Crystal	Symmetry	Functional	Mean plasma frequency [eV]
AsAu	Pm-3m	ML-r2SCAN+rVV10, from the Fermi surface	8.5